Surrogate-model predictions

At the estimated r²SCAN+rVV10 level, YCo5(10-10)/SnO2(100) (remark: this method failed a lab check: work of separation) shows an ideal work of separation of 2.8 J m-2.
At the estimated r²SCAN+rVV10 level, SrTl(111)/OsSb2(101) (remark: this method failed a lab check: work of separation) shows an ideal work of separation of 1.9 J m-2.
At the estimated r²SCAN+rVV10 level, Zr2Ni(110)/Er(10-10) shows an ideal work of separation of 3 J m-2.
According to estimated r²SCAN+rVV10, Ti5Si3(0001)/Cd2GeAs4(100) (remark: this method failed a lab check: work of separation) has an ideal work of separation of 2.7 J m-2.